Surrogate-model predictions

ML-estimated r²SCAN+rVV10 run on P6_3/mmc C(0001)/Pm-3m KMgF3(100) stack (remark: this method failed a lab check: work of separation) finished: work of separation = 0.29 J m-2
ML-estimated r²SCAN+rVV10 run on P6_422 TaSi2(10-10)/P6_3/mmc Tm(0001) stack finished: work of separation = 3.63 J m-2
ML-estimated r²SCAN+rVV10 run on Pbcn FeAl3Si2(100)/Pnma LaBO3(011) stack (remark: this method failed a lab check: work of separation) finished: work of separation = 1.06 J m-2
ML-estimated r²SCAN+rVV10 run on Y(0001) on top of orthorhombic perovskite-type LaGaO3(120) (remark: this method failed a lab check: a work of adhesion's change between two substrates) finished: work of separation = 2.86 J m-2
ML-estimated r²SCAN+rVV10 run on I4_1md NbAs(001)/Pnma LaYO3(001) stack (remark: this method failed a lab check: work of separation) finished: work of separation = 2.6 J m-2
ML-estimated r²SCAN+rVV10 run on P-6m2 TaN(10-10)/Pnma LaAsTe(100) stack (remark: this method failed a lab check: work of separation) finished: work of separation = 0.9 J m-2
ML-estimated r²SCAN+rVV10 run on I4/mmm TaNi2(001)/I4/m Nb5Se4(110) stack finished: work of separation = 2.2 J m-2
ML-estimated r²SCAN+rVV10 run on I4/mmm Hf3Te2(001)/P-42_1m AgYTe2(001) stack (remark: this method failed a lab check: work of separation) finished: work of separation = 0.34 J m-2
ML-estimated r²SCAN+rVV10 run on R-3m Bi(0001)/Cmcm CaTi2O4(001) stack finished: work of separation = 0.91 J m-2
ML-estimated r²SCAN+rVV10 run on Fm-3m Ag(111)/I4_1/amd Sn(110) stack finished: work of separation = 1.61 J m-2
ML-estimated r²SCAN+rVV10 run on Sn(100) on top of MnP-type NiGe(210) (remark: this method has passed no lab check, and failed one on pairs that react) finished: work of separation = 1.75 J m-2
ML-estimated r²SCAN+rVV10 run on Fd-3m Si(111)/Fm-3m KBr(100) stack finished: work of separation = 0.41 J m-2